Rb2Pd3US6 (Fmmm), 300 K by ML-r2SCAN+rVV10 → κ_lat without phonon-isotope scattering 1.22 W/mK
a-Hf0.55Y0.35Sr0.1O0.69N0.69 by ML-r2SCAN+rVV10 (remark: a learned potential made the glass) → formation energy -2.68 eV per atom
Ga4GeAs2Se (I-42m), neutral vacancy on the Se sublattice, Se-rich by ML-r2SCAN+rVV10 → energy of formation 3.77 eV
Ni3Al (R3) by ML-r2SCAN meta-GGA → estimated band-gap energy 0.00 eV
Ca2MoO6 (P4_2/mnm) by ML-PBEsol+U → static dielectric constant ε0 23.0
Ti8V3Cu6O20 (P4_122) by ML-r2SCAN+U (remark: without LO-TO splitting) → ω_max(Γ) 702 cm-1
GaInCu2 (Cmcm) by ML-r2SCAN meta-GGA → estimated band-gap energy 0.00 eV
SmDy3S6 (P21/m), (001) surface, from the bulk band edges by ML-r2SCAN meta-GGA (remark: 4f levels left out) → VBM depth below vacuum 5.24 eV
In0.75Ga0.25As0.25P0.75/ZnS1−xSex (x = 0.9375) interface, pseudomorphic on GaAs(001) by ML-HSE06 with spin–orbit coupling (remark: this method failed a lab check) → hole barrier from In0.75Ga0.25As0.25P0.75 into ZnS0.0625Se0.9375 0.71 eV
Be2GeO4 (Pc) by ML-r2SCAN meta-GGA → K0 139 GPa
Cu (Fm-3m), dilute Co solute by ML-r2SCAN meta-GGA → solution energy relative to the elemental solute 0.53 eV
a-Ge38Te35Si20S7 by ML-r2SCAN+D3 (remark: a learned potential made the glass) → formation energy 0.04 eV per atom
bilayer ScAsSe4 by ML-r2SCAN+rVV10 (remark: this method failed a lab check) → work of adhesion (Wad) 0.272 J/m^2
amorphous SiO2/HfO2 stack with an oxide layer whose cations are 75% praseodymium and 25% holmium by ML-r2SCAN meta-GGA (remark: a learned potential made the glass; this method failed a lab check; the HfO2 is largely crystalline) → Vt shift -0.552 V
Al (110) (Fm-3m)/CuGaS2 (110) (I-42d) stack by ML-r2SCAN+rVV10 with HSE06 band edges (remark: this method failed a lab check) → electron Schottky barrier 1.00 eV
a-Te41Sb36Se12Ga11 by ML-r2SCAN with HSE06's shift (remark: a learned potential made the glass; this method failed a lab check) → estimated optical band gap Eg from the Tauc plot 0.74 eV
Ba2(BO3)Br (P-3m1) by ML-r2SCAN meta-GGA → high-frequency dielectric constant ε∞ 3.04
Rb2BeGeCl6 (R3m) by ML-r2SCAN+rVV10 → effective mass of a hole (m*h) 1.50 mₑ
Al2GeSe3S3 (P-4), migration of the S vacancy, ion charge: -2, path: the easiest by ML-r2SCAN on a learned potential's paths → migration energy ΔEm 1.19 eV
Rb2Ag2At5 (Ima2) by ML-r2SCAN+rVV10 → estimated band-gap energy 0.00 eV
LiHgTaS4 (I-4) by ML-r2SCAN+rVV10 (remark: without LO-TO splitting) → ω_max(Γ) 460 cm-1
Na2NiSi6 (P4/mmm) by ML-HSE06 hybrid DFT (remark: without LO-TO splitting) → ω_max(Γ) 444 cm-1
a-Te39Ge33Sb23S5 by ML-r2SCAN+D3 (remark: a learned potential made the glass) → formation energy 0.04 eV per atom
TaO2 (110) (P4_2/mnm)/SrZn2P2 (0001) (P-3m1) stack by ML-r2SCAN+rVV10 with HSE06 band edges (remark: this method failed a lab check) → electron Schottky barrier 0.60 eV
Cs3KMg2H8 (P-3m1) by ML-r2SCAN meta-GGA → effective mass of a hole (m*h) 2.00 mₑ
Cs3Ag3As2(01-18) surface (R-3m) by ML-r2SCAN meta-GGA → VBM depth below vacuum 2.62 eV
Cs2NaLuF6 (Cm), (20-1) surface, from the bulk band edges by ML-HSE06 hybrid DFT → VBM depth below vacuum 8.05 eV
amorphous Tb2Zr2O7 on 4H-SiC by ML-r2SCAN with hybrid band edges (remark: a learned potential made the glass; this method failed a lab check; 4f levels left out) → conduction band offset (CBO, barrier for electrons) 0.22 eV
Ru4SeS7 (R3) by ML-r2SCAN+rVV10 → average lattice thermal conductivity κL at 300 K without isotope scattering (Boltzmann transport equation, r2SCAN) 21.0 W/mK
Bi2CuCoO6(01-2) surface (P1), from the bulk band edges by ML-r2SCAN meta-GGA → VBM depth below vacuum 5.68 eV
CuPd(110) on VSi-ended V3Si(001) (A15 structure) by ML-r2SCAN+rVV10 (remark: this method failed a lab check) → separation work 4.12 J/m^2
LuS (100) (Fm-3m)/XeBrF7 (001) (I4/m) interface by ML-r2SCAN+rVV10 (remark: this method failed a lab check) → ideal work of separation (W_sep) 5.71 J/m^2